These calculated values have been blurred a little, so none is exact.

Using approximate r2SCAN+rVV10 with HSE06 band edges, we find that the valence-band edge of the bottom layer above that of the top layer for a vertical ZrSSe/WSSe heterostructure of monolayers (remark: this method failed a lab check: barrier for holes) is about 0.88 eV.
For a vertical SbI₃/BiOBr heterostructure of monolayers (remark: this method failed a lab check: barrier for holes), the approximate r2SCAN+rVV10 with HSE06 band edges valence-band edge of the bottom layer above that of the top layer is about -0.83 eV.
What does approximate r2SCAN+rVV10 with HSE06 band edges give for the valence-band edge of the bottom layer above that of the top layer of MoTe2 on GeSe (remark: this method failed a lab check: barrier for holes)? about 0.7 eV.
Entry for a vertical LaOBr/BiTeI heterostructure of monolayers (remark: this method failed a lab check: barrier for holes): approximate r2SCAN+rVV10 with HSE06 band edges valence-band edge of the bottom layer above that of the top layer = 1.9 eV.
Property: valence-band edge of the bottom layer above that of the top layer; system: a vertical GeSe/GeH heterostructure of monolayers (remark: this method failed a lab check: barrier for holes); approximate r2SCAN+rVV10 with HSE06 band edges value: about 0.2 eV.
The approximate r2SCAN+rVV10 with HSE06 band edges value of the valence-band edge of the bottom layer above that of the top layer for HfNBr on MoSi2N4 (remark: this method failed a lab check: barrier for holes) is 0.9 eV.
This section concerns MoSeS on PdSe2 (remark: this method failed a lab check: barrier for holes), whose valence-band edge of the bottom layer above that of the top layer in approximate r2SCAN+rVV10 with HSE06 band edges is 0.4 eV.
In this work, the valence-band edge of the bottom layer above that of the top layer for a vertical MgPSe₃/SnSe₂ heterostructure of monolayers (remark: this method failed a lab check: barrier for holes) at the approximate r2SCAN+rVV10 with HSE06 band edges level is about -0.1 eV.
If approximate r2SCAN+rVV10 with HSE06 band edges is used for a vertical W₀.₂₅Mo₀.₇₅Se₂/WTeS heterostructure of monolayers (remark: this method failed a lab check: barrier for holes), the resulting valence-band edge of the bottom layer above that of the top layer is -0.71 eV.
The approximate r2SCAN+rVV10 with HSE06 band edges number for the valence-band edge of the bottom layer above that of the top layer of a vertical WSe₂/CdI₂ heterostructure of monolayers (remark: this method failed a lab check: barrier for holes) is about -0.8 eV.
For a vertical GaGeTe/MoSi₂N₄ heterostructure of monolayers (remark: this method failed a lab check: barrier for holes), the approximate r2SCAN+rVV10 with HSE06 band edges valence-band edge of the bottom layer above that of the top layer is -0.50 eV.
